A fitted model's guesses for real and hypothetical materials (not first-principles results)

Mg3Sc4Fe3Co3Rh4 (space group P2/m); ML-r²SCAN; largest spin magnetic moment in an atom-centered sphere: 2.88 Bohr magnetons
Zn3Mn4(PO4)6 (space group P-1); ML-r²SCAN+U; largest spin magnetic moment in an atom-centered sphere: 3.80 Bohr magnetons
InVTaC (space group P63mc); ML-r²SCAN; largest spin magnetic moment in an atom-centered sphere: 0.48 Bohr magnetons
Ir4CuTi3 (space group I4/mmm); ML-r²SCAN; largest spin magnetic moment in an atom-centered sphere: 0.35 Bohr magnetons
Y10Sn6Sb9Ir20Pd2Pt3 (space group C2/m); ML-r²SCAN; largest spin magnetic moment in an atom-centered sphere: 0.30 Bohr magnetons
RbNpP2O8 (space group C2/m); ML-r²SCAN+U; largest spin magnetic moment in an atom-centered sphere: 1.96 Bohr magnetons
WCoNi2 (space group I-4m2); ML-r²SCAN; largest spin magnetic moment in an atom-centered sphere: 1.00 Bohr magnetons
Bi4Mn (space group C2/m); ML-r²SCAN+rVV10; largest spin magnetic moment in an atom-centered sphere: 4.03 Bohr magnetons